Calculated results with some random noise added

1. alpha-quartz silica, C_Si-C_Si: approximate HSE (remark: C_Si–C_Si(0) may not be converged) pair binding energy (EF at midgap, positive means attraction) -0.63 eV
2. monoclinic zirconium dioxide, Ti_Zr-Mg_Zr: approximate HSE pair binding energy (Mg_Zr′′ + Ti_Zr^{×} -> (Mg_Zr-Ti_Zr)′′, positive means attraction) 0.62 eV
3. monoclinic HfO2 (space group P21/c), Si on Hf's site next to Ti on Hf's site: approximate HSE pair binding energy (Si_Hf^{×} + Ti_Hf^{×} -> (Si_Hf-Ti_Hf)^{×}, positive means attraction) 0.19 eV
4. B4 zinc oxide, V_O-Si_Zn: approximate HSE pair binding energy (neutral defects, positive means attraction) -0.84 eV
5. theta-aluminum oxide (space group C2/m), Si_Al-Hf_Al: approximate HSE pair binding energy (Hf_Al′ + Si_Al^{×} -> (Hf_Al-Si_Al)′, positive means attraction) 1.7 eV
6. h-boron nitride, H_i-C_B: approximate HSE pair binding energy (EF at midgap, positive means attraction) 2.47 eV
7. wurtzite GaN (space group P63mc), B on Ga's site next to S on N's site: approximate HSE pair binding energy (EF at the CBM, positive means attraction) 0.9 eV
8. diamond cubic silicon, C_i-Ge_Si: approximate HSE pair binding energy (Ge_Si^{×} + C_i′ -> (Ge_Si-C_i)′, positive means attraction) -0.19 eV
9. zinc-blende GaAs (space group F-43m), Ga on As's site next to Ga on As's site: approximate HSE pair binding energy (Ga_As′ + Ga_As′ -> (Ga_As-Ga_As)′′, positive means attraction) 0.82 eV
10. cubic indium phosphide (space group F-43m), Sn_In-C_P: approximate HSE pair binding energy (neutral defects, positive means attraction) 2.14 eV
11. wurtzite beryllium oxide (space group P63mc), V_O-V_O: approximate HSE pair binding energy (EF at midgap, positive means attraction) 0.51 eV
12. bixbyite indium(III) oxide, W_In-Hf_In: approximate HSE pair binding energy (neutral defects, positive means attraction) -0.3 eV
13. cubic boron arsenide, V_As-Be_B: approximate HSE (remark: Be_B–v_As can rearrange into a lower defect; v_As(0) can rearrange into a lower defect) pair binding energy (EF at midgap, positive means attraction) 1.61 eV
14. 4H-silicon carbide, Ge_Si-C_Si: approximate HSE pair binding energy (C_Si^{×} + Ge_Si^{×} -> (C_Si-Ge_Si)^{×}, positive means attraction) 0.17 eV
15. rhombohedral perovskite LAO, Hf_Al-F_O: approximate HSE pair binding energy (F_O^{•} + Hf_Al^{•} -> (F_O-Hf_Al)^{••}, positive means attraction) -0.66 eV
16. wurtzite aluminum nitride, Y_Al-Ge_Al: approximate HSE (remark: the host may rearrange around Ge_Al–Y_Al(-2); some electrons of Ge_Al–Y_Al(-2) may be the host's own; a lower state of Ge_Al–Y_Al(-2) may be missing) pair binding energy (Ge_Al′ + Y_Al^{×} + e⁻ -> (Ge_Al-Y_Al)′′, positive means attraction) 0.56 eV
17. hexagonal lanthana (space group P-3m1), Zr_La-F_O: approximate HSE (remark: a level of F_O(0) may be missing; a level of Zr_La(0) may be missing) pair binding energy (neutral defects, positive means attraction) 0.82 eV
18. beta-gallium(III) oxide (space group C2/m), V_O-Zr_Ga: approximate HSE pair binding energy (neutral defects, positive means attraction) -0.31 eV
19. HZO (HfZrO4) (space group Pc), Y_Hf-Ga_Hf, chemically ordered alloy: approximate HSE pair binding energy (EF at midgap, positive means attraction) -0.13 eV
20. zinc-blende ZnSe (space group F-43m), V_Se-V_Se: approximate HSE pair binding energy (EF at the CBM, positive means attraction) 0.44 eV
21. C (space group Fd-3m), Mg on C's site next to Sn on C's site: approximate HSE pair binding energy (neutral defects, positive means attraction) 5.37 eV
22. diamond-cubic germanium (space group Fd-3m), Sb_Ge-Sb_Ge: approximate HSE pair binding energy (EF at midgap, positive means attraction) -0.5 eV
23. hafnium silicate (HfSiO4) (space group I41/amd), H_i-V_Hf: approximate HSE pair binding energy (V_Hf′′ + H_i^{•} -> (V_Hf-H_i)′, positive means attraction) 2.96 eV
24. 2H-tungsten diselenide, H_i-H_i: approximate HSE pair binding energy (EF at the VBM, positive means attraction) -0.38 eV
25. zinc-blende SiGe, V_Ge-C_Si, chemically ordered alloy: approximate HSE (remark: C_Si–v_Ge(-1) can rearrange into a lower defect; C_Si(0) can rearrange into a lower defect; v_Ge(-1) can rearrange into a lower defect) pair binding energy (C_Si^{×} + V_Ge′ -> (C_Si-V_Ge)′, positive means attraction) 0.8 eV
26. zinc-blende ZnTe, V_Te-V_Te: approximate HSE (remark: v_Te–v_Te can rearrange into a lower defect; v_Te can rearrange into a lower defect) pair binding energy (V_Te^{×} + V_Te^{••} -> (V_Te-V_Te)^{••}, positive means attraction) 0.62 eV
27. tetragonal tin monoxide, Na_Sn-Na_Sn: approximate HSE pair binding energy (neutral defects, positive means attraction) -0.07 eV